compound	symmetry	theory	result
AlInN₂(010) (Pmc2₁) [wurtzite (10-10)]/ScTaO₄(010) (P2/c)	-	ML-r²SCAN+rVV10	interface dipole 0.01 eV
Mg4 O12 Ta2 Zn3	C2/c	ML-r²SCAN shifted to the HSE06 gap	birefringence at long wavelengths 0.035